{"compound": "In0.3125Al0.3125Ga0.375N/AlN heterojunction, (0001) orientation, at the in-plane lattice constant of ZnO", "method": "ML-HSE06 + spin-orbit coupling", "remark": "this method failed a lab check", "VBM of In0.3125Al0.3125Ga0.375N relative to AlN [eV]": 0.48}
{"compound": "a-SiBAlCaOx (Si:B:Al:Ca = 35:26:25:14)", "method": "ML-r2SCAN with HSE06's shift", "remark": "a learned potential made the glass; this method failed a lab check", "estimated Tauc band gap [eV]": 6.91}
{"compound": "HoZr3In2Fe9Ir3", "space_group": "Fd-3m", "method": "ML-r²SCAN", "formation energy [eV atom⁻¹]": -0.31}
{"compound": "KNa2VO4", "space_group": "P-421c", "method": "ML-r²SCAN", "formation energy [eV atom⁻¹]": -2.34}